1. β-Sc2O3/β-Al1.5In0.5O3 heterostructure on β-In0.5Ga1.5O3(010): an ML model of a dielectric-dependent hybrid + SOC (remark: this method failed a lab check) electron barrier from the first layer into the second -0.51 eV
2. Al0.5625Ga0.4375N/In0.125Al0.875N heterostructure on Al0.25Ga0.75N(0001): ML-HSE06 + SOC (remark: this method failed a lab check) electron barrier from the first layer into the second -0.06 eV
3. Ca2ScPd7As3 (Fmm2): ML-DFT-r2SCAN estimated band gap 0.00 eV
4. YISi2S6 (R3): ML-DFT-r2SCAN formation energy -0.96 eV/atom
5. apatite-type barium chlorovanadate: ML-DFT-r2SCAN formation energy -3.16 eV/atom
6. Re3Bi electrode on Al2O3: ML-DFT-r2SCAN (remark: a learned potential made the glass) unrelaxed work of separation 0.15 J/m²
7. PtSrSi (P213), pair of Pt_Si and Si_Pt antisite defects, charge: 0: ML-DFT-r2SCAN energy to exchange two nearby atoms 2.42 eV
8. cubic HfO2(111)/β-Ba2TiO4(010) heterostructure: ML-r²SCAN+rVV10 with HSE06 band edges valence offset (film less substrate) -0.88 eV